C₃₀H₃₄P₂S₂ [P3] | ML-r2SCAN+rVV10 | effective mass of electrons 4.6 m_0
Ga2ZnPtO6 [Amm2] | ML-DFT-r2SCAN | effective mass of electrons 0.69 m_0
KCd2GaSiMo2O13 [Cc] | ML-DFT-r2SCAN | effective mass of electrons 10.8 m_0
NH4H2TaO4 [P212121] | ML-r2SCAN+rVV10 | effective mass of electrons 2.9 m_0